At the ML-DFT (r2SCAN) level, La5TiAs6 [No. 12] shows a Fermi-level density of states of 0.26 per eV per atom.
At the ML-HSE06 + SOC level, Ge/Si1−xGex (x = 0.34375), strained to Si (001) shows a predicted band gap of Ge of 0.46 eV.
According to ML-DFT (r2SCAN), Ru3Pt4Pd2 [No. 12] has a plasmonic quality factor −ε1/ε2 at 633 nm of 0.9.
At the ML-r²SCAN + SOC level, (NH4)4(HSeOF3)(HSeSO5F3)(SO4) [P1] shows a SOC-induced spin-splitting parameter α (conduction band) of 0.074 eV Å.
At the ML-r²SCAN+rVV10 with HSE06 band edges level, YScO3 (100) covered by CdF2 (110) shows a conduction-band edge of CdF2 above that of YScO3 of -3.7 eV.
At the ML-r²SCAN + SOC level, Zr3GeO8 [I-42m] shows a band gap Eg including spin-orbit coupling (r2SCAN) of 4.7 eV.
According to ML-DFT (r2SCAN), CoW23N48 [No. 5] has a product of resistivity and electron mean free path along the most favourable axis of 149 ×10⁻¹⁶ Ω m².
At the ML-DFT (r2SCAN) level, Ca5La6Ti5Zn7 [No. 12] shows an interband contribution to ε2 at 1 eV of 40.
At the ML-DFT (r2SCAN) level, Hg3Au4Ge [R-3m] shows an absorption cross section per particle volume (C_abs/V) for a small sphere immersed in water, 700 to 1350 nm of 3.0 μm²/μm³.
According to ML-r²SCAN+rVV10 with HSE06 band edges, a H interstitial (H_i) in HfS2 [No. 164] (growth conditions giving the lowest defect formation energy) (remark: further charges may be stable) has a formation energy at the VBM for charge state +1 of 0.1 eV.
At the ML-r²SCAN+U level, Bi2FeSnO6 [No. 14] shows a lattice vibrational free energy at 100 K of 48 meV/atom.
At the ML-r²SCAN with HSE06's shift level, glassy tungsten hafnium oxynitride (Hf/(W+Hf) = 0.31, N/(N+O) = 0.17) (remark: a learned potential made the glass; this method failed a lab check) shows a n at 633 nm of 2.11.
At the ML-r²SCAN+U level, Ca2MnVO6 [No. 87] shows an in-plane (ab) hole effective mass of 1.8 m_e.
According to ML-DFT (r2SCAN), Hf2ZrMo3 [No. 123] has a longitudinal wave velocity of 4.3 km s⁻¹.
At the ML-DFT (r2SCAN) level, HoInO3 [No. 148] shows a cohesive energy of 6.0 eV per atom.
At the ML-DFT (r2SCAN) level, Mn2RuS6 [No. 13] shows an energy advantage of parallel spin alignment over the best alternative arrangement of -24 meV per magnetic atom.